A fitted model's guesses for possibly hypothetical materials (not calculations).

[ML-r²SCAN+U+rVV10] trigonal CdPuI6 (P-31m, #162): effective mass of holes = 1.75 m_e
[ML-DFT-r2SCAN] orthorhombic Sr6PdCo5 (Cmmm, #65): ΔE_f = 0.10 eV per atom
[ML-DFT-r2SCAN] orthorhombic NbY (010) surface (Cmcm, #63): work function = 3.03 eV
[ML-DFT-r2SCAN] monoclinic Y4Al8ZnFePd6 (C2, #5): modulus of rigidity (G) = 36.2 GPa
[ML-r²SCAN+rVV10] LaTaO4 (P21/c), (11-2) surface: ionisation energy = 6.67 eV
[ML-DFT-r2SCAN] tetragonal Li2Be4SiP2 (001) surface (I4/mmm, #139): ionisation energy = 2.70 eV
[ML-r²SCAN+rVV10] cubic Er2MgTe4 (100) surface (Fd-3m, #227), from the bulk band edges (remark: 4f levels left out): ionisation energy = 5.69 eV
[ML-DFT-r2SCAN] cubic MnGaZr4S8 (F-43m, #216): bulk modulus K = 76 GPa
[ML-DFT-r2SCAN] tetragonal BaPd4As3 (112) surface (P4/mmm, #123): surface energy per unit area = 0.63 J m⁻²
[ML-DFT-HSE06] orthorhombic Hf4Sn2Ge3Te5 (Cmmm, #65): estimated energy gap = 0.00 eV
[ML-r²SCAN+rVV10] Sr2ZnSb2 (Ibam), (130) surface, from the bulk band edges: ionisation energy = 3.17 eV
[ML-HSE06 + spin-orbit coupling] K2HgGeTeSe3 (P4mm): effective mass of holes = 0.73 m_e
[ML-DFT-r2SCAN] hexagonal La3Rh5In (10-16) surface (P-6m2, #187): work function = 3.17 eV
[ML-DFT-HSE06] Sn5AsI5 (C2/m): estimated energy gap = 0.35 eV
[ML-DFT-r2SCAN] monoclinic Ce2Cu7In3 (P2/m, #10): unscreened plasma frequency ω_p from the r²SCAN functional = 3.60 eV
[ML-r²SCAN, quasi-harmonic to first order] GeMoN (P4/nmm): mean linear thermal expansion coefficient at 300 K from r2SCAN = 8.0 ×10⁻⁶ K⁻¹
[ML-r²SCAN+rVV10] amorphous Sc2O3-doped TiO2 (19 mol% Sc2O3) (remark: a learned potential made the glass): formation energy = -3.47 eV per atom
[ML-DFT-HSE06] V2O5 (Pnma), Si on V's site (remark: further charges may be stable): acceptor ionization energy (0/1-) = 2.05 eV
[ML-DFT-HSE06] monoclinic Y2OS2 (P21/c, #14): estimated energy gap = 3.60 eV
[ML-r²SCAN+rVV10] Cu(111) on a MoSi-terminated Mo5Si3(110) (W5Si3 structure) substrate (remark: this method failed a lab check): W_sep = 3.62 J m⁻²
[ML-DFT-r2SCAN] cubic Ca3Ag (Pm-3m, #221): mean linear CTE at 300 K = 19.0 ×10⁻⁶ K⁻¹
[ML-DFT-HSE06] hexagonal W7HfSe16 (P-6m2, #187), H_i defect (remark: further charges may be stable): (1+/0) level relative to the valence band maximum = 1.05 eV
[ML-r²SCAN+rVV10] tetragonal Al3Cd6Cu3Te4Se8 (110) surface (I-42m, #121), from the bulk band edges: ionisation energy = 5.31 eV
[ML-r²SCAN+rVV10] tetragonal Li2NdCuOSeS (P4/nmm, #129): ΔE_f = -1.88 eV per atom
[ML-DFT-HSE06] rhombohedral YIn2Ag2Te4S2 (R3, #146): estimated energy gap = 0.00 eV
[ML-DFT-HSE06] trigonal Sr3Co3Ge2AsO14 (P321, #150): estimated energy gap = 3.77 eV
[ML-r²SCAN+rVV10] cubic ThRu3C (Pm-3m, #221): modulus of rigidity (G) = 121 GPa
[ML-DFT-HSE06] monoclinic Sc2TiN3 (Cm, #8): estimated energy gap = 0.00 eV
[ML-DFT-r2SCAN] amorphous SiO2/HfO2 interface with 3.6×10¹⁴ cations per cm² (50% In, 50% Yb) added as an oxide layer (remark: a learned potential made the glass; this method failed a lab check; the HfO2 is largely crystalline): shift in threshold voltage = -0.173 V
[ML-r²SCAN with HSE06 band edges] AgAlSb2Se6 (Fdd2), Sb vacancy, in the growth that favours it most (remark: further charges may be stable): formation energy with the Fermi level at midgap = 0.75 eV
[ML-DFT-r2SCAN] orthorhombic Ti3N2 (010) surface (Immm, #71): work function = 3.18 eV
[an ML model of a dielectric-dependent hybrid + spin-orbit coupling] β-Al0.75In0.5Ga0.75O3/β-AlGa0.75In0.25O3 interface, pseudomorphic on β-Ga2O3(−201) (remark: this method failed a lab check): E_c(second layer) - E_c(first layer) = 0.43 eV